## Sn5Te4Se in I4/mmm, #139
ML-r2SCAN+rVV10 results
cohesive energy with spin-orbit coupling: 3.07 eV/atom